Surrogate-model predictions

| Compound | Space group | System | Method | Remark | Result |
|---|---|---|---|---|---|
| HfO2 | Pca21 | single N atom replacing O with a single I atom replacing O as its nearest neighbour | ML-estimated HSE06 | shallow levels aren't counted | 0/-2 thermodynamic level (from VBM) 5.25 eV |
| wurtzite AlN | - | nearest-neighbor pair of an extra, interstitial Cl atom and Sc in place of one Al atom | ML-estimated HSE06 | shallow levels aren't counted | thermodynamic charge transition level (+1/0) from the valence band 3.03 eV |
| hexagonal La2O3 | - | carbon in place of one oxygen atom next to rhenium at a lanthanum site | ML-predicted HSE06 | shallow levels aren't counted | thermodynamic charge transition level (-1/-2) from the valence band 4.16 eV |
| alpha-quartz SiO2 | P3221 | S substituting for O paired with the F-on-O substitution at nearest-neighbour distance | ML-HSE06 | shallow levels aren't counted | +2/+1 level, VBM-referenced 0.49 eV |